Rough figures, taken from calculations and perturbed at random

[approximate HSE06] beta-Ga2O3 (C2/m), In on Ga's site next to Ti on Ga's site: binding energy (positive if they attract) (Fermi level at mid-gap) = 0.24 eV